Learned estimates of DFT results for real and hypothetical materials:

We ran ML-r2SCAN+rVV10 on Mg₄In₄SbAs₇ (space group P1̄, triclinic) and found that its shear modulus is 27.5 GPa.
We ran ML-DFT-r2SCAN on Ta₂Ru₃Zn (space group P4/mmm, tetragonal) and found that its shear modulus is 113 GPa.
When Ba₁₀Te₉P₄S₄₈ (space group R3̄m, rhombohedral) is calculated with ML-r2SCAN+rVV10, the shear modulus is 12.7 GPa.
We ran ML-DFT-r2SCAN on Sm₃Pd₃Sb₄ (space group I4̄3d, cubic) and found that its shear modulus is 37.7 GPa.
We ran ML-DFT-r2SCAN on Ta2Rh8Si (space group P4/mmm) and found that its shear modulus is 142 GPa.
We ran ML-DFT-r2SCAN on CuAuNi (space group C2/m) and found that its shear modulus is 45.4 GPa.
We ran ML-r2SCAN+U on CrGeIrO₆ (space group P4₂nm, tetragonal) and found that its shear modulus is 122 GPa.
We ran ML-r2SCAN+rVV10 on HfTi₂Ge₃N₈ (space group P1̄, triclinic) and found that its shear modulus is 109 GPa.
When Au₂GaBO₄ (space group I4̄, tetragonal) is calculated with ML-DFT-r2SCAN, the shear modulus is 32.1 GPa.
When ZnRhAl₂ (space group Pmn2₁, orthorhombic) is calculated with ML-DFT-r2SCAN, the shear modulus is 63 GPa.
We ran ML-DFT-r2SCAN on SrCo₂C₂ (space group I4/mmm, tetragonal) and found that its shear modulus is 80 GPa.
When InY₂Ga (space group P4/mmm, tetragonal) is calculated with ML-DFT-r2SCAN, the shear modulus is 28.2 GPa.
We ran ML-r2SCAN+rVV10 on Mg₅TeSe₄ (space group I4̄m2, tetragonal) and found that its shear modulus is 16.5 GPa.
We ran ML-DFT-r2SCAN on Sc₆Hg₂N (space group Fm3̄m, cubic) and found that its shear modulus is 54 GPa.
When BaNiCuP₂ (space group I4̄m2, tetragonal) is calculated with ML-DFT-r2SCAN, the shear modulus is 39.2 GPa.
We ran ML-r2SCAN+U on TlBa₂FeO₅ (space group Cmc2₁, orthorhombic) and found that its shear modulus is 31.8 GPa.